# Surrogate-model predictions

When monoclinic Sr₃Mg₇Pd₄ intermetallic (#12) is calculated with ML-DFT (r2SCAN), the DOS at the Fermi level is 0.434 per eV per atom.
We ran ML-DFT (r2SCAN) on tetragonal Ba₂CaCo intermetallic (#123) and found that its DOS at the Fermi level is 0.685 per eV per atom.
When Pr4HfTh3Ir2Rh6 (P4mm) is calculated with ML-DFT (r2SCAN), the DOS at the Fermi level is 0.568 per eV per atom.
We ran ML-DFT (r2SCAN) on tetragonal Eu₄GeSi₂ (#111) and found that its DOS at the Fermi level is 0.97 per eV per atom.
We ran ML-DFT (r2SCAN) on tetragonal Mn₄RuRh₅ intermetallic (#123) and found that its DOS at the Fermi level is 0.80 per eV per atom.
When Ti2CuNiOsRu (P4/mmm) is calculated with ML-DFT (r2SCAN), the DOS at the Fermi level is 0.491 per eV per atom.
We ran ML-DFT (r2SCAN) on Ca2LiAg4Al3 (P-4m2) and found that its DOS at the Fermi level is 0.485 per eV per atom.
We ran ML-DFT (r2SCAN) on orthorhombic Hf₆RhCu₅ intermetallic (#65) and found that its DOS at the Fermi level is 0.74 per eV per atom.